formula & space group & functional & DOS effective mass m*$_{DOS}$ (holes) [m_e] \\
\hline
tetragonal K$_{2}$TeI$_{2}$Br$_{4}$ & I4/m, no. 87 & ML-r2SCAN+rVV10 & 2.70 \\
monoclinic Al$_{2}$Ba$_{3}$S$_{6}$ & C2/c, no. 15 & ML-r2SCAN+rVV10 & 2.88 \\
rhombohedral Be$_{5}$Te$_{4}$Se & R3m, no. 160 & ML-r2SCAN+rVV10 & 1.14 \\
triclinic C$_{12}$H$_{16}$ZnN$_{2}$O$_{10}$ & P-1, no. 2 & ML-r2SCAN+rVV10 & 8.5 \\
triclinic InCd$_{4}$Y$_{3}$As$_{3}$PS$_{4}$ & P-1, no. 2 & ML-r2SCAN+rVV10 & 0.89 \\
monoclinic CrSrKO$_{4}$ & P2$_{1}$/m, no. 11 & ML-r2SCAN+U & 8.7 \\
monoclinic GdLiCs$_{2}$F$_{6}$ & P2$_{1}$/c, no. 14 & ML-r²SCAN & 15.9 \\
monoclinic NiMgNa$_{2}$F$_{6}$ & P2$_{1}$/c, no. 14 & ML-r2SCAN+U & 17.3 \\
monoclinic Zn$_{3}$O$_{9}$Se$_{2}$ & P2$_{1}$/m, no. 11 & ML-r²SCAN & 4.6 \\
monoclinic InMnLaO$_{3}$ & P2$_{1}$/m, no. 11 & ML-r2SCAN+rVV10 & 4.5 \\
CaLaInO4 & Pca21 & ML-r²SCAN & 3.55 \\
Ba7Tl2Se3S3F8 & P-421m & ML-r²SCAN & 5.1 \\